{"formula": "amorphous Zn50La44Si6 oxide", "xc": "ML-r²SCAN", "remark": "a learned potential made the glass", "low-frequency dielectric constant": 19}
{"formula": "Y2Au/GaN(0001) Schottky junction", "xc": "ML-r²SCAN with HSE06 band edges", "remark": "this method failed a lab check", "barrier height ΦBn [eV]": 0.9}
{"formula": "orthorhombic Li4La15Cu2", "sg": "Cmmm", "xc": "ML-r²SCAN", "estimated bandgap [eV]": 0.0}
{"formula": "Mg25SnSe27", "sg": "I4mm", "xc": "ML-r²SCAN+rVV10", "formation energy [eV atom⁻¹]": -1.4}
{"formula": "XeF4(11-1) (P21/c)/ScN(100) (Fm-3m)", "xc": "ML-r²SCAN+rVV10", "remark": "this method failed a lab check", "work of separation W_sep [J/m^2]": 2.1}
{"formula": "(100)-oriented tetragonal LiIn2O3 surface", "sg": "I4/mmm", "xc": "ML-r²SCAN", "ionization potential (IP) [eV]": 4.7}
{"formula": "monoclinic Ba9Te9S16Br6O8", "sg": "P21", "xc": "ML-HSE", "estimated bandgap [eV]": 2.3}
{"formula": "rhombohedral Mn8Ga7Fe8Ag", "sg": "R-3m", "xc": "ML-r²SCAN", "formation energy [eV atom⁻¹]": -0.1}
{"formula": "NaTaO3(001)–AgMg(110) interface", "xc": "ML-r²SCAN+rVV10", "remark": "this method failed a lab check", "work of separation W_sep [J/m^2]": 1.0}
{"formula": "SrWO4(001) (I41/a) contacted by MoN(10-10) (P63mc)", "xc": "ML-r²SCAN+rVV10 with HSE06 band edges", "remark": "this method failed a lab check", "barrier height ΦBn [eV]": 1.3}
{"formula": "BaCr2O4", "sg": "Pmmn", "xc": "ML-r²SCAN+U", "remark": "without LO-TO splitting", "highest optical phonon frequency at Γ [cm^-1]": 648}
{"formula": "CaSi/Ge(111) Schottky junction", "xc": "ML-r²SCAN", "interface energy E_int [J/m^2]": 0.0}
{"formula": "trigonal Zn2Os(ON)6", "sg": "P-31m", "xc": "ML-r²SCAN", "mh* [m_e]": 4}
{"formula": "P63/mmc Zn(0001) on R-3m Bi2Se3(0001)", "xc": "ML-r²SCAN+rVV10 with HSE06 band edges", "remark": "this method failed a lab check", "barrier height ΦBn [eV]": -1.0}
{"formula": "trigonal CoAsO4", "sg": "P3121", "case": "absolute temperature 300 K", "xc": "ML-r²SCAN", "monoisotopic lattice thermal conductivity [W/(m·K)]": 2.9}
{"formula": "non-crystalline Se30Sb26Te24As20", "xc": "ML-r²SCAN+rVV10", "remark": "a learned potential made the glass", "formation energy [eV atom⁻¹]": 0.0}
{"formula": "(100)-oriented monoclinic Pd6TlSn11 surface", "sg": "Cm", "xc": "ML-RPBE", "RPBE Ead(HCOO) [eV]": -0.7}
{"formula": "orthorhombic Sr3PbV12O32", "sg": "Imm2", "xc": "ML-r²SCAN+U", "formation energy [eV atom⁻¹]": -2.5}
{"formula": "Ca2As3O8(OH)", "sg": "P21/m", "xc": "ML-HSE", "electronic contribution to the dielectric constant": 2.9}
{"formula": "Co/AlGaN2(10-10) Schottky junction", "xc": "ML-r²SCAN with HSE06 band edges", "remark": "this method failed a lab check", "barrier height ΦBn [eV]": 2.1}
{"formula": "orthorhombic Pr2Y15Zr5Bi2AsSe15", "sg": "Amm2", "xc": "ML-r²SCAN+rVV10", "shear modulus [GPa]": 48}
{"formula": "Ba2ZrS4(001) (I4/mmm) with a ZnAs(100) (Pbca) overlayer", "xc": "ML-r²SCAN+rVV10 with HSE06 band edges", "barrier height for holes going from ZnAs to Ba2ZrS4 [eV]": 1.4}
{"formula": "WTe2O7", "sg": "Pmn21", "case": "O vacancy, in the growth that favours it most", "xc": "ML-r²SCAN with HSE06 band edges", "remark": "further charges may be stable", "formation energy (EF = Eg/2) [eV]": 0.7}
{"formula": "SbCuI4", "sg": "C2/m", "case": "(31-1) surface", "xc": "ML-r²SCAN+D4", "specific surface energy [J/m^2]": 0.1}